Output of a DFT surrogate for possibly hypothetical materials:

compound & functional & remark & work of adhesion (W$_{ad}$) [J m⁻²] \\
\hline
BL AgTe & ML-r²SCAN+rVV10 & this method failed a lab check & 0.37 \\
bilayer MnI2 & ML-r²SCAN+rVV10 & this method failed a lab check & 0.20 \\
bilayer Ca3Cu2O4I2 & ML-r²SCAN+rVV10 & this method failed a lab check & 0.28 \\
BL Fe$_{2}$SbTe$_{2}$ & ML-r²SCAN+rVV10 & this method failed a lab check & 0.38 \\